These calculated values have been blurred a little, so none is exact.

Estimated electron barrier height for the a-Nb0.9Mg0.1O1.43N0.61–GaN interface (remark: a learned potential made the glass; this method failed a lab check: barrier for electrons) (approximate r2SCAN with hybrid band edges): 0.1 eV.
Our approximate r2SCAN with hybrid band edges estimate of the electron barrier height for the a-AlBO3–InAs interface (remark: a learned potential made the glass; this method failed its lab check) is 5.01 eV.
The approximate r2SCAN with HSE06 band edges result for the n-type SBH of CaSi on AlGaAs2(110) (remark: this method failed a lab check: a barrier's change between two contacts on one III–V crystal; this method failed a lab check: a barrier's change between two nitrides or other such compounds on Si or Ge) is about 0.2 eV.
Turning to I41/amd Sn(101) on P-3m1 La2O3(0001) (remark: this method failed a lab check: a barrier's change between two metals on one substrate), the approximate r2SCAN+rVV10 with HSE06 band edges n-type SBH amounts to about 1.6 eV.
We report the approximate r2SCAN with HSE06 band edges n-type SBH for the Sr5Ge3/β-Ga2O3(100) metal-semiconductor junction (remark: this method failed its lab check) as about 0.43 eV.
Question: For the NiAl/Si(100) metal-semiconductor junction (remark: this method failed its lab check), what is the n-type SBH in approximate r2SCAN with HSE06 band edges? Answer: 0.5 eV.
Checked the approximate r2SCAN+rVV10 with HSE06 band edges n-type SBH for the Mo(110)–Sc2Si2O7(110) interface and got about 1.0 eV.
For an A15 W(110)/Ca2GeO4(100) stack (remark: this method failed a lab check: a barrier's change between two metals on one substrate), the n-type SBH expected from approximate r2SCAN+rVV10 with HSE06 band edges is about 1.5 eV.
